formula  functional  remark  work of separation [J m-2]
R-3c LaCuO3(11-20)/P63/mmc Ho(0001) interface  ML-r²SCAN+rVV10  this method failed a lab check  6.32
Im-3m W(100) on P-4m2 HgCdTe2(100) [zincblende (110)], fit 3  ML-r²SCAN+rVV10  this method failed a lab check  2.51
Fm-3m Xe(111)/Cmm2 V2MoO8(010) interface  ML-r²SCAN+rVV10  this method failed a lab check  0.19
P-4m2 Ga2AsP(100) [zincblende (110)] on Fm-3m SrS(100)  ML-r²SCAN+rVV10  this method failed a lab check  0.41
P-3m1 MgI2(0001)/P-1 Ca2V2O7(001) interface  ML-r²SCAN+rVV10  this method failed a lab check  0.24
Pm-3m NiAl(110)/Pnma SrZrO3(001) interface  ML-r²SCAN+rVV10  this method failed a lab check  1.50
P4/mmm MnIr(110) on P4/mmm TiAl(110)  ML-r²SCAN+rVV10  this method failed a lab check  4.68
I41/amd Sn(100) on I4/mmm Pr2O2Te(101), fit 2  ML-r²SCAN+rVV10  this method failed a lab check  0.68
Cm InGa3N4(010) [wurtzite (11-20)]/R-3m KErTe2(10-14) interface  ML-r²SCAN+rVV10  this method failed a lab check  0.93
P63mc MoN(11-20)/Pn-3m Ag2O(100) interface  ML-r²SCAN+rVV10  this method failed a lab check  3.25
Pm-3m VIr3(111) on Pbca HfO2(001)  ML-r²SCAN+rVV10  this method failed a lab check  2.52
Cmcm CaAg(010)/R-3m CdCN2(01-12) interface  ML-r²SCAN+rVV10  this method failed a lab check  1.15
P42/mnm SnO2(100)/P21/c As2Se3(010) interface  ML-r²SCAN+rVV10  this method failed a lab check  0.35
P4/nmm WO3(001)/Cm InGa3N4(010) [wurtzite (11-20)] interface  ML-r²SCAN+rVV10  this method failed a lab check  0.72
Fd-3m La2Hf2O7(110) on P-3m1 Hf2N2S(0001)  ML-r²SCAN+rVV10  this method failed a lab check  1.21
C2/m Ni3Sn4(001) on P-3m1 Pr2O2S(0001)  ML-r²SCAN+rVV10  this method failed a lab check  0.87